Machine-learning estimates, not calculations

Compound & Theory & Remark & Work of interfacial separation [J m-2] \\
\hline
Rb$_2$ZnCl$_4$(001) with a Bi(01$\bar{1}$2) overlayer & ML-r2SCAN+rVV10 & this method failed a lab check: work of separation & 0.19 \\
PdGa(111) with a TaP(101) overlayer & ML-r2SCAN+rVV10 & - & 3.08 \\